Estimates, from a fitted model

For each compound: ML-estimated formation enthalpy [eV/atom]; ML-estimated volume per atom [Å³]; ML-estimated Debye temperature θ_D [kelvin]; ML-estimated highest phonon frequency [wavenumbers]; ML-estimated Young's modulus [GPa]
Cr7Nb3 is -0.02, 13.99, 461, 392, 215
CoCl3 (cobalt(III) chloride) is -0.87, 21.5, 228, 382, 35.1
ScBr3 (scandium bromide) is -1.99, 30.5, 165, 283, 25.9
P3Zr5 is -1.34, 18.44, 358, 376, 187
Tb4Ge2S3O7 is -2.85, 15.24, 373, 705, 138
ZnH2Cl2O is -1.26, 16.29, 238, 2241, 25.6
Li2AlCd2P3 is -0.59, 19.20, 364, 413, 94
PH8O8 is -1.27, 9.01, 366, 3328, 26.8
Sm2Bi5F21 (P41212) is -2.92, 14.46, 259, 510, 69
NbGa2I6Br5 is -0.75, 37.1, 119, 304, 16.6
Nb12V is -0.02, 17.80, 267, 240, 92
TiC8 is 0.06, 8.52, 940, 1454, 363
Mn3As is -0.24, 13.86, 336, 282, 125
MgMo3AsF25 is -2.53, 14.30, 230, 913, 24.0
Te5Pb3 is -0.25, 33.1, 150, 136, 44.1
CsKTe is -1.25, 47.5, 117, 108, 14.3
Ca5Si4 is -0.54, 25.5, 403, 361, 80
K3La4Cl3O12 is -2.24, 17.37, 297, 801, 61
ReH4ClO4 is -1.12, 12.14, 249, 3334, 30.9
Rh3Fe is -0.09, 13.44, 432, 235, 311
Ca2As2O7 is -2.37, 13.39, 461, 960, 116
Pd11Ag2 is -0.04, 15.12, 275, 221, 136
SmY5CuO10 is -3.52, 13.38, 445, 677, 175
Ca8Y6OF32 is -4.32, 12.97, 444, 458, 109